## BaCu<sub>8</sub>P<sub>4</sub> (I4/m)
ML-r2SCAN results
vibrational Helmholtz energy A<sub>vib</sub> at 50 K: 31 meV per atom

## NdOF (P4/nmm)
ML-r2SCAN results
vibrational Helmholtz energy A<sub>vib</sub> at 50 K: 50 meV per atom

## Au3TaTe4 (P-43m)
ML-r2SCAN+rVV10 results
vibrational Helmholtz energy A<sub>vib</sub> at 50 K: 18 meV per atom

## Rh4SnP10 (R3m)
ML-r2SCAN results
vibrational Helmholtz energy A<sub>vib</sub> at 50 K: 53 meV per atom

## YHCl (I4mm)
ML-r2SCAN+rVV10 results
vibrational Helmholtz energy A<sub>vib</sub> at 50 K: 86 meV per atom

## NiBiO<sub>2</sub>I (Cmcm)
ML-r2SCAN results
vibrational Helmholtz energy A<sub>vib</sub> at 50 K: 43 meV per atom

## V2Mo2O11 (Cm)
ML-r2SCAN results
vibrational Helmholtz energy A<sub>vib</sub> at 50 K: 75 meV per atom

## ordered Ba<sub>0.2</sub>Ca<sub>0.8</sub>O (I4/mmm)
ML-r2SCAN+rVV10 results
vibrational Helmholtz energy A<sub>vib</sub> at 50 K: 48 meV per atom

## Cs2ZnF4 (Pnma)
ML-r2SCAN results
vibrational Helmholtz energy A<sub>vib</sub> at 50 K: 31 meV per atom

## VCr6 (Fm-3m)
ML-r2SCAN results
vibrational Helmholtz energy A<sub>vib</sub> at 50 K: 43 meV per atom

## Ce<sub>3</sub>Np<sub>9</sub>CrSn<sub>3</sub>O<sub>2</sub> (Fm-3m)
ML-r2SCAN results
vibrational Helmholtz energy A<sub>vib</sub> at 50 K: 20 meV per atom

## AlF<sub>4</sub> (C2/c)
ML-r2SCAN+U+rVV10 results
vibrational Helmholtz energy A<sub>vib</sub> at 50 K: 68 meV per atom

## MnSi2 (Cmcm)
ML-r2SCAN results
vibrational Helmholtz energy A<sub>vib</sub> at 50 K: 56 meV per atom

## Co<sub>2</sub>Hf<sub>3</sub>O<sub>8</sub> (P6<sub>3</sub>mc)
ML-r2SCAN+U results
vibrational Helmholtz energy A<sub>vib</sub> at 50 K: 63 meV per atom

## GeNb<sub>3</sub>S<sub>6</sub> (P6<sub>3</sub>/mcm)
ML-r2SCAN results
vibrational Helmholtz energy A<sub>vib</sub> at 50 K: 45 meV per atom

## YAu<sub>2</sub>(SO<sub>4</sub>)<sub>4</sub> (C2/m)
ML-r2SCAN results
vibrational Helmholtz energy A<sub>vib</sub> at 50 K: 93 meV per atom